Rough figures, taken from calculations and perturbed at random.

The approximate HSE06 interface segregation energy E_seg with respect to bulk Ge for Zn in place of Ge at the interface of GaAs on Ge(001) (1.55×10¹⁴ per cm²) is -0.7 eV.
Here the interface segregation energy E_seg with respect to bulk Si for Tl_Ge or Tl_Si at the Ge/Si(001) interface (areal density 1.69 × 10¹⁴ cm⁻²) is given by approximate r²SCAN as -0.45 eV.
Method: approximate HSE06; property: ΔE_seg (GaAs bulk → interface); structure: a substitutional In impurity (Al or Ga site) at the Al0.25Ga0.75As/GaAs(001) interface (areal density 1.56 × 10¹⁴ cm⁻²); value: -0.09 eV.
Estimated ΔE_seg (AlN bulk → interface) for a substitutional Zn impurity (Al or Ga site) at the AlN/GaN(0001) interface (areal density 2.85 × 10¹⁴ cm⁻²) (approximate HSE06): about -0.21 eV.
Entry for Sb in place of As at the interface of In0.25Ga0.75As on GaAs(001) (1.56×10¹⁴ per cm²): approximate HSE06 ΔE_seg (GaAs bulk → interface) = -0.04 eV.
Question: For a substitutional Ge impurity (Al or Ga site) at the AlAs/GaAs(001) interface (areal density 1.56 × 10¹⁴ cm⁻²), what is the ΔE_seg (AlAs bulk → interface) in approximate HSE06? Answer: about 0.0 eV.
We consider the copper interstitial at the interface between In0.5Al0.5P and the In0.5Ga0.5P(001) substrate (areal density 1.55 × 10¹⁴ cm⁻²), for which the approximate r²SCAN ΔE_seg (In0.5Ga0.5P bulk → interface) is about -0.09 eV.
Question: For Zn in place of Ge or Si at the interface of Si0.5Ge0.5 on Si(001) (1.69×10¹⁴ per cm²) (remark: the alloy is an ordered stand-in), what is the ΔE_seg (Si0.5Ge0.5 bulk → interface) in approximate HSE06? Answer: about 0.00 eV.
Approximate r²SCAN predicts the interface segregation energy E_seg with respect to bulk Si for Tl in place of Ge or Si at the interface of Si0.75Ge0.25 on Si(001) (0.84×10¹⁴ per cm²) (remark: the alloy is an ordered stand-in) to be about -0.05 eV.
Based on approximate HSE06, the ΔE_seg (AlN bulk → interface) for As substituting for N at the AlN/GaN(0001) heterointerface (areal density 2.85 × 10¹⁴ cm⁻²) is estimated at about -1.4 eV.
Question: For Sn in place of Ga or In at the interface of In0.25Ga0.75N on GaN(0001) (2.85×10¹⁴ per cm²), what is the ΔE_seg (GaN bulk → interface) in approximate HSE06? Answer: -0.27 eV.
The approximate r²SCAN interface segregation energy E_seg with respect to bulk Ge for N in place of Ge at the interface of GaAs on Ge(001) (1.55×10¹⁴ per cm²) is -0.48 eV.
